# Properties predicted by machine learning for possibly hypothetical materials

When CaCuSnS2 [R-3m] is calculated with ML-r²SCAN, the shear modulus of elasticity is 23 GPa.